Machine-learning estimates, not calculations

At the ML-estimated HSE06 level, phosphorus in place of one oxygen atom beside a Lu_Hf substitution in o-HfO2 (space group Pca21) (remark: shallow levels aren't counted) shows a +4/+2 charge-state transition energy above the VBM of 2.2 eV.

At the ML-HSE06 level, N on C's site next to O on Si's site in 4H-SiC (space group P63mc) (remark: shallow levels aren't counted) shows a 0/-1 level, VBM-referenced of 2.29 eV.

At the ML-estimated HSE06 level, a single H interstitial adjacent to Cl on the O sublattice in zircon-type HfSiO4 (remark: shallow levels aren't counted) shows an energy of the 0/-2 transition above the valence band top of 6.5 eV.

At the ML-predicted HSE06 level, a nearest-neighbor pair of an extra, interstitial C atom and La on the Al site in α-Al2O3 (remark: shallow levels aren't counted) shows a transition level above valence band (+2/+1) of 2.6 eV.